CuSbOBr3 [#1] / ML-r2SCAN+rVV10 / CB1–CB2 separation: 1.62 eV
SiCN2 [#166] / ML-r2SCAN meta-GGA / h⁺ polaron eff. mass: 1.20 m_0
Cu3Au2 [P4/mbm] / ML-r2SCAN meta-GGA / ρ·λ: 10.8 ×10⁻¹⁶ Ω m²
BaSrCe2O6 [P4/mmm], neutral Ce vacancy, Ce-rich / ML-r2SCAN meta-GGA / unrelaxed E_form: 17.7 eV
AgAu6Sb [#69] / ML-r2SCAN meta-GGA / resistivity–mean free path product along the worst axis: 15.5 ×10⁻¹⁶ Ω m²
L21 Co2FeAl(110) grown on hexagonal Ru2B3(10-12) / ML-r2SCAN+rVV10 / shortest nearest-neighbor distance across the interface: 2.03 Å
Th3InCu3Sn24Au6 [Cm] / ML-r2SCAN meta-GGA / interband part of Im ε(ω) at a photon energy of 1.25 eV: 54.7
KHo(CO3)2 [#15], at 300 kelvin / ML-r2SCAN meta-GGA / median phonon mean free path for heat conduction: 6.3 nm